junction between KNbO$_{3}$ and AgSb$_{0.75}$Nb$_{0.25}$O$_{3}$ on SrTiO$_{3}$(001) by an ML model of a dielectric-dependent hybrid + SOC (remark: this method failed a lab check) → hole barrier from KNbO$_{3}$ into AgNb$_{0.25}$Sb$_{0.75}$O$_{3}$ -0.56 eV
junction between KNbO$_{3}$ and PbZrO$_{3}$ on CaTiO$_{3}$(001) by an ML model of a dielectric-dependent hybrid + SOC (remark: this method failed a lab check) → hole barrier from KNbO$_{3}$ into PbZrO$_{3}$ -1.11 eV
junction between SrTiO$_{3}$ and K$_{0.5}$Na$_{0.5}$Ta$_{0.25}$Nb$_{0.75}$O$_{3}$ on SrTiO$_{3}$(001) by an ML model of a dielectric-dependent hybrid + SOC (remark: this method failed a lab check) → hole barrier from SrTiO$_{3}$ into K$_{0.5}$Na$_{0.5}$Ta$_{0.25}$Nb$_{0.75}$O$_{3}$ 0.32 eV
junction between β-AlGa$_{0.75}$In$_{0.25}$O$_{3}$ and β-Ga$_{1.75}$In$_{0.25}$O$_{3}$ on β-Al$_{0.5}$Ga$_{1.5}$O$_{3}$(010) by an ML model of a dielectric-dependent hybrid + SOC (remark: this method failed a lab check) → hole barrier from β-AlIn$_{0.25}$Ga$_{0.75}$O$_{3}$ into β-In$_{0.25}$Ga$_{1.75}$O$_{3}$ -0.05 eV
junction between NaTaO$_{3}$ and CaHfO$_{3}$ on LaScO$_{3}$(001) by an ML model of a dielectric-dependent hybrid + SOC (remark: this method failed a lab check) → hole barrier from NaTaO$_{3}$ into CaHfO$_{3}$ 0.41 eV
junction between SrGeO$_{3}$ and NaSbO$_{3}$ on KTaO$_{3}$(001) by an ML model of a dielectric-dependent hybrid + SOC (remark: this method failed a lab check) → hole barrier from SrGeO$_{3}$ into NaSbO$_{3}$ 0.83 eV
junction between LaYO$_{3}$ and Ba$_{0.5}$Sr$_{0.5}$Hf$_{0.75}$Ti$_{0.25}$O$_{3}$ on KTa$_{0.75}$Nb$_{0.25}$O$_{3}$(001) by an ML model of a dielectric-dependent hybrid + SOC (remark: this method failed a lab check) → hole barrier from LaYO$_{3}$ into Ba$_{0.5}$Sr$_{0.5}$Hf$_{0.75}$Ti$_{0.25}$O$_{3}$ 0.22 eV
junction between Ag$_{0.5}$K$_{0.5}$NbO$_{3}$ and Bi$_{0.5}$Y$_{0.5}$ScO$_{3}$ on SrTiO$_{3}$(001) by an ML model of a dielectric-dependent hybrid + SOC (remark: this method failed a lab check) → hole barrier from K$_{0.5}$Ag$_{0.5}$NbO$_{3}$ into Y$_{0.5}$Bi$_{0.5}$ScO$_{3}$ -0.58 eV
junction between BaTi$_{0.75}$Hf$_{0.25}$O$_{3}$ and PbTi$_{0.5}$Zr$_{0.5}$O$_{3}$ on LSAT(001) by an ML model of a dielectric-dependent hybrid + SOC (remark: this method failed a lab check) → hole barrier from BaHf$_{0.25}$Ti$_{0.75}$O$_{3}$ into PbZr$_{0.5}$Ti$_{0.5}$O$_{3}$ -1.11 eV
PbHf0.75Ti0.25O3/PbZr0.5Ti0.5O3 on BiScO3(001) by an ML model of a dielectric-dependent hybrid + SOC (remark: this method failed a lab check) → hole barrier from PbHf$_{0.75}$Ti$_{0.25}$O$_{3}$ into PbZr$_{0.5}$Ti$_{0.5}$O$_{3}$ -0.03 eV
junction between β-AlGa$_{0.5}$In$_{0.5}$O$_{3}$ and β-Ga$_{1.75}$In$_{0.25}$O$_{3}$ on β-Ga$_{2}$O$_{3}$($\bar{2}$01) by an ML model of a dielectric-dependent hybrid + SOC (remark: this method failed a lab check) → hole barrier from β-AlIn$_{0.5}$Ga$_{0.5}$O$_{3}$ into β-In$_{0.25}$Ga$_{1.75}$O$_{3}$ 0.08 eV
junction between β-Al$_{1.25}$In$_{0.5}$Ga$_{0.25}$O$_{3}$ and β-In$_{0.5}$Al$_{1.5}$O$_{3}$ on β-Ga$_{2}$O$_{3}$(001) by an ML model of a dielectric-dependent hybrid + SOC (remark: this method failed a lab check) → hole barrier from β-Al$_{1.25}$In$_{0.5}$Ga$_{0.25}$O$_{3}$ into β-Al$_{1.5}$In$_{0.5}$O$_{3}$ 0.14 eV
junction between PbGeO$_{3}$ and NaSb$_{0.5}$Ta$_{0.5}$O$_{3}$ on GdScO$_{3}$(001) by an ML model of a dielectric-dependent hybrid + SOC (remark: this method failed a lab check) → hole barrier from PbGeO$_{3}$ into NaTa$_{0.5}$Sb$_{0.5}$O$_{3}$ 1.32 eV
junction between β-Ga$_{1.25}$Al$_{0.75}$O$_{3}$ and β-AlGa$_{0.5}$In$_{0.5}$O$_{3}$ on β-Al$_{1.5}$Ga$_{0.5}$O$_{3}$(001) by an ML model of a dielectric-dependent hybrid + SOC (remark: this method failed a lab check) → hole barrier from β-Al$_{0.75}$Ga$_{1.25}$O$_{3}$ into β-AlIn$_{0.5}$Ga$_{0.5}$O$_{3}$ -0.24 eV
junction between β-Al$_{0.5}$In$_{0.25}$Ga$_{1.25}$O$_{3}$ and β-AlGa$_{0.75}$In$_{0.25}$O$_{3}$ on β-Al$_{0.75}$Ga$_{1.25}$O$_{3}$(010) by an ML model of a dielectric-dependent hybrid + SOC (remark: this method failed a lab check) → hole barrier from β-Al$_{0.5}$In$_{0.25}$Ga$_{1.25}$O$_{3}$ into β-AlIn$_{0.25}$Ga$_{0.75}$O$_{3}$ 0.20 eV
junction between β-Al$_{0.75}$In$_{0.5}$Ga$_{0.75}$O$_{3}$ and β-AlGa$_{0.75}$In$_{0.25}$O$_{3}$ on β-Al$_{0.5}$In$_{0.25}$Ga$_{1.25}$O$_{3}$($\bar{2}$01) by an ML model of a dielectric-dependent hybrid + SOC (remark: this method failed a lab check) → hole barrier from β-Al$_{0.75}$In$_{0.5}$Ga$_{0.75}$O$_{3}$ into β-AlIn$_{0.25}$Ga$_{0.75}$O$_{3}$ 0.35 eV
KNbO3/La0.5Bi0.5LuO3 on La0.5Bi0.5GaO3(001) by an ML model of a dielectric-dependent hybrid + SOC (remark: this method failed a lab check) → hole barrier from KNbO$_{3}$ into La$_{0.5}$Bi$_{0.5}$LuO$_{3}$ -1.22 eV
K0.5Ag0.5Nb0.5Sb0.5O3/Ba0.5Ca0.5ZrO3 on KNbO3(001) by an ML model of a dielectric-dependent hybrid + SOC (remark: this method failed a lab check) → hole barrier from K$_{0.5}$Ag$_{0.5}$Nb$_{0.5}$Sb$_{0.5}$O$_{3}$ into Ba$_{0.5}$Ca$_{0.5}$ZrO$_{3}$ 0.35 eV
junction between Pb$_{0.5}$Ba$_{0.5}$HfO$_{3}$ and SrHfO$_{3}$ on YScO$_{3}$(001) by an ML model of a dielectric-dependent hybrid + SOC (remark: this method failed a lab check) → hole barrier from Ba$_{0.5}$Pb$_{0.5}$HfO$_{3}$ into SrHfO$_{3}$ 0.95 eV
junction between Ba$_{0.5}$Sr$_{0.5}$Hf$_{0.75}$Ti$_{0.25}$O$_{3}$ and SrSnO$_{3}$ on NaTa$_{0.25}$Nb$_{0.75}$O$_{3}$(001) by an ML model of a dielectric-dependent hybrid + SOC (remark: this method failed a lab check) → hole barrier from Ba$_{0.5}$Sr$_{0.5}$Hf$_{0.75}$Ti$_{0.25}$O$_{3}$ into SrSnO$_{3}$ 0.52 eV
junction between β-Al$_{0.5}$In$_{0.25}$Ga$_{1.25}$O$_{3}$ and β-AlGa$_{0.75}$In$_{0.25}$O$_{3}$ on β-Al$_{1.25}$Ga$_{0.75}$O$_{3}$($\bar{2}$01) by an ML model of a dielectric-dependent hybrid + SOC (remark: this method failed a lab check) → hole barrier from β-Al$_{0.5}$In$_{0.25}$Ga$_{1.25}$O$_{3}$ into β-AlIn$_{0.25}$Ga$_{0.75}$O$_{3}$ 0.21 eV
junction between β-In$_{0.25}$Al$_{0.75}$GaO$_{3}$ and β-In$_{0.5}$Al$_{0.5}$GaO$_{3}$ on β-In$_{0.25}$Ga$_{1.75}$O$_{3}$(001) by an ML model of a dielectric-dependent hybrid + SOC (remark: this method failed a lab check) → hole barrier from β-Al$_{0.75}$In$_{0.25}$GaO$_{3}$ into β-Al$_{0.5}$In$_{0.5}$GaO$_{3}$ -0.19 eV
junction between β-Ga$_{1.5}$Al$_{0.5}$O$_{3}$ and β-Ga$_{0.75}$Al$_{1.25}$O$_{3}$ on β-In$_{0.25}$Ga$_{1.75}$O$_{3}$(001) by an ML model of a dielectric-dependent hybrid + SOC (remark: this method failed a lab check) → hole barrier from β-Al$_{0.5}$Ga$_{1.5}$O$_{3}$ into β-Al$_{1.25}$Ga$_{0.75}$O$_{3}$ 0.23 eV
junction between AgSb$_{0.5}$Nb$_{0.5}$O$_{3}$ and CaHfO$_{3}$ on KTaO$_{3}$(001) by an ML model of a dielectric-dependent hybrid + SOC (remark: this method failed a lab check) → hole barrier from AgNb$_{0.5}$Sb$_{0.5}$O$_{3}$ into CaHfO$_{3}$ 0.83 eV